Predictions of a model fitted to DFT (not first-principles results)

[ML-r²SCAN] La₂Ag₂Ga in Immm, no. 71: interband part of Im ε(ω) at a photon energy of 0.5 eV = 62
[ML-r²SCAN] HfNiC in C2/m: interband part of Im ε(ω) at a photon energy of 0.5 eV = 39
[ML-r²SCAN] Lu6CO3F2 in C2/m: interband part of Im ε(ω) at a photon energy of 0.5 eV = 37
[ML-r²SCAN] Li₂RuZr in I4̄m2, no. 119: interband part of Im ε(ω) at a photon energy of 0.5 eV = 48
[ML-r²SCAN] NiRh3Co4 in P4/mmm: interband part of Im ε(ω) at a photon energy of 0.5 eV = 74
[ML-r²SCAN] TeMoGa₆ in P4/mmm, no. 123: interband part of Im ε(ω) at a photon energy of 0.5 eV = 30
[ML-r²SCAN] Yb₂Er₄Mg₃Ga₉Ir₄Pt₂ in Cm, no. 8: interband part of Im ε(ω) at a photon energy of 0.5 eV = 87
[ML-r²SCAN] Tc3C2 in R-3m: interband part of Im ε(ω) at a photon energy of 0.5 eV = 47
[ML-r²SCAN] W2RhIr2Si5 in Cmmm: interband part of Im ε(ω) at a photon energy of 0.5 eV = 35
[ML-r²SCAN] ZrSc₅Ag₄ in P4/mmm, no. 123: interband part of Im ε(ω) at a photon energy of 0.5 eV = 82
[ML-r²SCAN] YGaCo6Ge3RhAu in P2/m: interband part of Im ε(ω) at a photon energy of 0.5 eV = 54
[ML-r²SCAN] Nb₃Zn in Pnma, no. 62: interband part of Im ε(ω) at a photon energy of 0.5 eV = 108
[ML-r²SCAN] Al2IrSe2 in Ibam: interband part of Im ε(ω) at a photon energy of 0.5 eV = 10
[ML-r²SCAN] La5Sn6Rh3Au7 in Pmmn: interband part of Im ε(ω) at a photon energy of 0.5 eV = 65
[ML-r²SCAN] Ca2AuIn3Co4 in P-6m2: interband part of Im ε(ω) at a photon energy of 0.5 eV = 62
[ML-r²SCAN] Sc4Ni2In5 in P2/m: interband part of Im ε(ω) at a photon energy of 0.5 eV = 75
[ML-r2SCAN+rVV10] PdAs4 in P21/c: interband part of Im ε(ω) at a photon energy of 0.5 eV = 40
[ML-r²SCAN] Sn₄PtRh in I422, no. 97: interband part of Im ε(ω) at a photon energy of 0.5 eV = 69
[ML-r²SCAN] ScCuNaSi₂ in I4̄m2, no. 119: interband part of Im ε(ω) at a photon energy of 0.5 eV = 14
[ML-r²SCAN] Ba₂PdIrTi₆ in R3̄m, no. 166: interband part of Im ε(ω) at a photon energy of 0.5 eV = 47
[ML-r²SCAN] La₄PtSn in P2₁/m, no. 11: interband part of Im ε(ω) at a photon energy of 0.5 eV = 72
[ML-r²SCAN] NaMgCuSi in Pmn2₁, no. 31: interband part of Im ε(ω) at a photon energy of 0.5 eV = 8
[ML-r²SCAN] Ba₅Ag in P4/mmm, no. 123: interband part of Im ε(ω) at a photon energy of 0.5 eV = 39
[ML-r²SCAN] Mg₄AgPt in C2/c, no. 15: interband part of Im ε(ω) at a photon energy of 0.5 eV = 105